Task: estimate the ML-r2SCAN result for La$_{2}$Pt$_{4}$ZnAu$_{3}$ [P-4m2, No. 115].
Answer: estimated band gap 0.0 eV

Task: estimate the ML-r2SCAN result for amorphous Fe$_{41}$B$_{15}$Ti$_{44}$ (remark: a learned potential made the glass).
Answer: formation energy per atom -0.1 eV per atom

Task: estimate the ML-r2SCAN+rVV10 result for amorphous 53.1GeO$_{2}$–25.2Ga$_{2}$O$_{3}$–10.9Al$_{2}$O$_{3}$–10.9TiO$_{2}$ (mol%) (remark: a learned potential made the glass).
Answer: formation energy per atom -2.1 eV per atom

Q: What does ML-HSE06 give for MnN [Cmme]?
A: The estimated band gap is 0.1 eV.